# A fitted model's guesses (not simulated directly)

When Ta5Co4 intermetallic (P-3m1, No. 164) is calculated with ML-DFT-r2SCAN, the compression modulus is 215 GPa.

We ran ML-DFT-r2SCAN on the calcium vanadium boride CaVB4 (C2, No. 5) and found that its compression modulus is 170 GPa.

When the hafnium molybdenum palladium antimonide Hf3Mo3PdSb2 (P-62m, No. 189) is calculated with ML-DFT-r2SCAN, the compression modulus is 171 GPa.

We ran ML-r²SCAN+rVV10 on the thulium zirconium sulfide Tm10Zr6S17 (R-3m, No. 166) and found that its compression modulus is 112 GPa.

When Zn2NiPd6PtRh6 (Pmmm) is calculated with ML-DFT-r2SCAN, the compression modulus is 210 GPa.

When NaCa2Sc2AsSe2S2 (C2/m, No. 12) is calculated with ML-r²SCAN+rVV10, the compression modulus is 62 GPa.

We ran ML-DFT-r2SCAN on the calcium indium silicide Ca6InSi2 (Immm, No. 71) and found that its compression modulus is 34.5 GPa.

When SrCa4SnGe2O8I4 (P1, No. 1) is calculated with ML-DFT-r2SCAN, the compression modulus is 31.0 GPa.

We ran ML-DFT-r2SCAN on Y2Al9InCuGeN14 (I-4, No. 82) and found that its compression modulus is 180 GPa.

When ordered W0.2Mo0.8 (C2/m, No. 12) is calculated with ML-DFT-r2SCAN, the compression modulus is 284 GPa.

We ran ML-r²SCAN+rVV10 on K2Sr14Ge3Se9 (P1) and found that its compression modulus is 34.9 GPa.

We ran ML-r²SCAN+rVV10 on the zirconium ruthenium fluoride ZrRuF8 (Pmm2, No. 25) and found that its compression modulus is 43.3 GPa.